ML-r2SCAN+rVV10 with HSE06 band edges gives O on Te's site in PbTe (Fm-3m) (in the growth that favours it most) (remark: further charges may be stable) a formation energy with Fermi level at valence band top (charge +2) of 1.8 eV.
ML-r2SCAN with HSE06 band edges gives oxygen replacing fluorine in InBrF2 (C222_1, no. 20) (Δμ at the growth limit of lowest defect ΔHf) (remark: further charges may be stable) a formation energy with Fermi level at valence band top (charge +2) of 0.4 eV.
ML-r2SCAN with HSE06 band edges predicts that carbon replacing oxygen in BaTiO3 (R3m, no. 160) (Δμ at the growth limit of lowest defect ΔHf) (remark: further charges may be stable) has a formation energy with Fermi level at valence band top (charge +2) of -1.0 eV.
ML-r2SCAN with HSE06 band edges predicts that nickel replacing tin in Sn2O(SO4) (P-42_1c, no. 114) (Δμ at the growth limit of lowest defect ΔHf) (remark: further charges may be stable) has a formation energy with Fermi level at valence band top (charge +2) of 0.1 eV.
ML-r2SCAN+rVV10 with HSE06 band edges predicts that Sr vacancy in SrBe14Zn3Se18 (Pbcn) (in the growth that favours it most) (remark: further charges may be stable) has a formation energy with Fermi level at valence band top (charge +2) of 1.7 eV.
ML-r2SCAN+rVV10 with HSE06 band edges gives the magnesium vacancy in K4MgAs2 (R-3m, no. 166) (Δμ at the growth limit of lowest defect ΔHf) (remark: further charges may be stable) a formation energy with Fermi level at valence band top (charge +2) of 0.5 eV.
ML-r2SCAN with HSE06 band edges gives an oxygen-on-antimony antisite in WSb2O6 (P1, no. 1) (Δμ at the growth limit of lowest defect ΔHf) (remark: further charges may be stable) a formation energy with Fermi level at valence band top (charge +2) of 2.4 eV.
ML-r2SCAN with HSE06 band edges gives nitrogen replacing sulfur in Hg2ZnS3 (Cmc2_1, no. 36) (Δμ at the growth limit of lowest defect ΔHf) (remark: further charges may be stable) a formation energy with Fermi level at valence band top (charge +2) of 3.3 eV.